Learned estimates of DFT results for possibly hypothetical materials (not first-principles results):

With ML-r2SCAN + SOC, we obtain for Sr2MgZnB2N2O10 (space group P21/c) a spin-splitting energy ΔE (VB) of 0.00 meV.

With ML-r2SCAN + SOC, we obtain for Y(CaF₄)(PF₆) (space group P-62m, hexagonal) a spin-splitting energy ΔE (VB) of 0.00 meV.

Calculations on CsTlHg₂Se₄ (space group P2₁, monoclinic) with ML-r2SCAN + SOC yield a spin-splitting energy ΔE (VB) of 16.13 meV.

Calculations on RaCaInBTe₅ (space group P1, triclinic) with ML-r2SCAN + SOC yield a spin-splitting energy ΔE (VB) of 16.58 meV.